ML-r2SCAN+rVV10 predicts that Bi1 Sc1 Se6 W1 in R3m, no. 160 has an estimated gap slope with log volume of 2.44 eV.
ML-r2SCAN gives Ca1 Ce6 O13 in P-1, no. 2 an ionic permittivity of 20.0.
ML-r2SCAN predicts that Ga4 Ir3 La2 Rh1 in P-4m2, no. 115 has a states at Fermi level of 0.441 per eV per atom.
ML-HSE06+D3 predicts that Ga1 S9 Sc2 Tl3 in P-1, no. 2 has a magnetic moment of 0.000 μB/atom.
ML-r2SCAN shifted to the HSE06 gap + spin-orbit coupling predicts that Ba1 Ge5 O6 in C2/m, no. 12 has an onset of direct absorption at 1 per μm of 2.58 eV.
ML-r2SCAN predicts that Au3 In1 Ru2 in Cmmm, no. 65 has a lowest plasma frequency of 3.13 eV.
ML-r2SCAN predicts that Ba1 O8 Si1 V2 in P-3, no. 147 (at 300 K) has an isochoric heat capacity of 2.12 MJ/(m³ K).
ML-r2SCAN predicts that In6 Ni3 O23 Ti3 Y3 in Amm2, no. 38 has a states at Fermi level with spin-orbit coupling of 0.074 per eV per atom.
ML-r2SCAN+rVV10 predicts that Im-3m Ta(100) on P4/mmm K2PtCl4(111) has an interface dipole of -0.07 eV.
ML-r2SCAN gives Be5Bi in Cmmm a lowest plasmon of 16.4 eV.
ML-r2SCAN predicts that Ir10 Nb3 Pt5 Ta8 Ti4 in P4/mmm, no. 123 has a plasmonic quality −ε1/ε2 at 633 nm of 0.00.
ML-r2SCAN+rVV10 predicts that Cl9 Cs2 Tb1 Th1 in Cm, no. 8 has a zero point energy of 24.7 meV/atom.